Estimates, from a fitted model

For each compound: ML-estimated optical refractive index; ML-estimated band gap [electronvolts]; ML-estimated average volume per atom [Å³/atom]; ML-estimated indentation hardness [gigapascals]
K0.74Na0.26FeS2O8, 1.69 2.55 13.4 4.52
SnZrO4 (I41/amd), 2.05 4.77 12.3 9.0
MnGe2(ON)2, 2.03 3.00 12.7 9.3
Cu0.51Co2.49O4, 2.90 0.97 9.4 11.3
GdPrO3 (Pnma), 2.11 5.28 15.1 6.5
MnSbS2F, 2.78 2.05 19.9 1.42
YAgS2, 2.52 2.59 23 1.78
NaAlZnF6, 1.38 9.34 11.6 3.34
CdI, 2.51 2.48 34 0.388
Rb2Ca2Se3O12, 1.58 4.78 16.6 2.33
Y1.92In0.08O3, 1.91 5.70 14.8 8.6
Pb0.591Cd0.277Sr0.132F1.96H0.04, 1.71 5.30 15.5 1.57
TeP2H8Cl6, 1.78 3.46 18.1 0.78
Ni5Sb3ClO12 (P63/m), 2.02 2.88 11.8 6.9
K2Ni2Se3O12, 1.68 3.64 14.2 2.97
BiH3 (P2_13), 2.69 2.44 16.2 1.15